Machine-learning estimates, not calculations

According to ML-predicted HSE06, Cl at a site normally held by Ge paired with one P atom in place of a host Ge atom at nearest-neighbour distance in diamond-cubic Ge has a stabilization energy of the pair in Cl_Ge(0) + P_Ge(+1) → Cl_Ge–P_Ge(+1) of 1.03 eV.
According to estimated HSE06, a nearest-neighbor pair of a K_i interstitial and Al replacing an In atom in CuAu-I ordered InGaAs2 (P-4m2) (an ordered alloy) has an energy gain upon Al_In(0) + K_i(+1) → Al_In–K_i(+1) of -0.03 eV.
According to estimated HSE06, a vacant O site next to a Mn_i interstitial in rutile TiO2 has a pair binding energy at total charge 0 of 0.54 eV.
At the surrogate HSE06 level, Ag replacing an In atom paired with Ag at an In site in InGaZnO4 (P2/m) (an ordered alloy) shows a binding energy of the 0 complex of 0.62 eV.